Estimated by a model fitted to DFT

MgPd(100) [Pm-3m] on a CaCN$_2$(01-12) [R-3m] substrate / estimated r2SCAN+rVV10 (remark: this method failed a lab check: work of separation) / work of separation 0.82 J/m²
Pt(111) [Fm-3m] on a Ho(10-11) [P6$_3$/mmc] substrate / estimated r2SCAN+rVV10 / work of separation 5 J/m²
Fm-3m Ac(110) on I4mm Pb2ZrTiO6(100) [perovskite (110)] / estimated r2SCAN+rVV10 (remark: this method failed a lab check: work of separation) / work of separation 2.76 J/m²
TmTl(100) [Pm-3m] on a CsPbF$_3$(100) [Pm-3m] substrate / estimated r2SCAN+rVV10 (remark: this method failed a lab check: work of separation) / work of separation 2.23 J/m²
Ti$_2$O$_3$(11-20) [R-3c] on a NiS(11-20) [R3m] substrate / estimated r2SCAN+rVV10 / work of separation 1.39 J/m²
Ca(001) on N-terminated Ti$_3$AlN(111) / estimated r2SCAN+rVV10 (remark: this method has passed no lab check, and failed one on pairs that react) / work of separation 2.03 J/m²
YCu$_5$(0001) [P6/mmm] on a Ca(111) [Fm-3m] substrate / estimated r2SCAN+rVV10 / work of separation 2.1 J/m²
WP$_2$(111) [Cmc2$_1$] on a BaF$_2$(111) [Fm-3m] substrate / estimated r2SCAN+rVV10 (remark: this method failed a lab check: work of separation) / work of separation 0.76 J/m²
P4/nmm HfSiS(001) on P63/mmc Lu(10-10) / estimated r2SCAN+rVV10 / work of separation 2.01 J/m²
Pnma PbBr2(100) on P63/mmc InSe(0001) / estimated r2SCAN+rVV10 / work of separation 0.14 J/m²
ZrTe(10-11) [P-6m2] on a HfSe$_3$(10-1) [P2$_1$/m] substrate / estimated r2SCAN+rVV10 (remark: this method failed a lab check: work of separation) / work of separation 2.31 J/m²
Mo$_5$Si$_3$(101) [I4/mcm] on a Li(110) [Im-3m] substrate / estimated r2SCAN+rVV10 / work of separation 2.17 J/m²
Co(0001) on WB(112) / estimated r2SCAN+rVV10 (remark: this method has passed no lab check, and failed one on pairs that react) / work of separation 4.32 J/m²
CrSb(0001) [P6$_3$/mmc] on a DyH$_2$(111) [Fm-3m] substrate / estimated r2SCAN+rVV10 / work of separation 1.8 J/m²
NiO(100) [Fm-3m] on an AgGaTe$_2$(110) [I-42d] substrate / estimated r2SCAN+rVV10 / work of separation 0.51 J/m²
Mg(0001) on MgGa$_2$O$_4$(001) / estimated r2SCAN+rVV10 (remark: this method failed a lab check: a work of adhesion's change between two substrates) / work of separation 0.74 J/m²